Machine-learning estimates, not calculations

ML-predicted r2SCAN+rVV10 predicts that a RuAl(110)/Ti2N(111) stack (remark: this method has passed no lab check, and failed one on pairs that react) has a work of separation of 3.66 J/m^2.
ML-predicted r2SCAN+rVV10 predicts that Pm-3m ScRh3(111) on Fm-3m SrF2(111) (remark: this method failed a lab check: work of separation) has a work of separation of 0.67 J/m^2.
ML-predicted r2SCAN+rVV10 predicts that C2/m NbAs2(20-1) on Pm-3m Ba3SnO(111) has a work of separation of 1.96 J/m^2.
ML-predicted r2SCAN+rVV10 gives P6/mmm HfB2(0001) on I4/mmm In(101) a work of separation of 3.02 J/m^2.
ML-predicted r2SCAN+rVV10 gives Pm-3m NiAl(111) on Fm-3m Al(100) a work of separation of 3.46 J/m^2.
ML-predicted r2SCAN+rVV10 gives BaZrO3(100) with an AgLaOS(001) overlayer a work of separation of 1.32 J/m^2.
ML-predicted r2SCAN+rVV10 gives a V(110)/BaF2(110) stack (remark: this method failed a lab check: a work of adhesion's change between two substrates) a work of separation of 0.69 J/m^2.
ML-predicted r2SCAN+rVV10 predicts that Ho2O2Se(01-11) with a LaNbO4(010) overlayer has a work of separation of 0.97 J/m^2.
ML-predicted r2SCAN+rVV10 gives Ni(111) with a Ti3Al(20-21) overlayer a work of separation of 5.03 J/m^2.
ML-predicted r2SCAN+rVV10 gives P42/nmc ZrO2(001) on R-3c Fe2O3(0001) a work of separation of 1.22 J/m^2.
ML-predicted r2SCAN+rVV10 gives CdSiAs2(110) with a TlInTe2(110) overlayer a work of separation of 0.95 J/m^2.
ML-predicted r2SCAN+rVV10 gives PrCuS2(001) with a GeSb2Te4(0001) overlayer a work of separation of 0.3 J/m^2.
ML-predicted r2SCAN+rVV10 predicts that AgAlTe2(101) with a NbRu(101) overlayer (remark: this method failed a lab check: work of separation) has a work of separation of 2.06 J/m^2.
ML-predicted r2SCAN+rVV10 gives Pbca PdS2(001) on R-3m CaCN2(01-12) a work of separation of 0.4 J/m^2.
ML-predicted r2SCAN+rVV10 predicts that Au(001) on Al-ended V2AlC(0001) (211 MAX structure) (remark: this method has passed no lab check, and failed one on pairs that react) has a work of separation of 3.2 J/m^2.
ML-predicted r2SCAN+rVV10 gives Rh(111) with a Mo3Si(110) overlayer a work of separation of 5.06 J/m^2.